Approximate values from a learned model for real and hypothetical materials

[ML-r²SCAN] Nb3Au2 deposited on AlGaAs2(001): interface energy E_int = 0.64 J m⁻²
[ML-r²SCAN] Ta2Co deposited on AlGaAs2(110): interface energy E_int = 0.99 J m⁻²
[ML-r²SCAN] Ru2B3 deposited on AlP(001): interface energy E_int = 1.33 J m⁻²
[ML-r²SCAN] ZrB12 on Si(110), with segregated Ge: interface energy E_int = 1.24 J m⁻²
[ML-r²SCAN] HfOs deposited on Si(111): interface energy E_int = 0.98 J m⁻²
[ML-r²SCAN] GdSi2 on In2AsP(001): interface energy E_int = -0.52 J m⁻²
[ML-r²SCAN] Ru deposited on ZnO(000-1): interface energy E_int = 2.44 J m⁻²
[ML-r²SCAN] ScPt3 deposited on GaN(000-1): interface energy E_int = 1.15 J m⁻²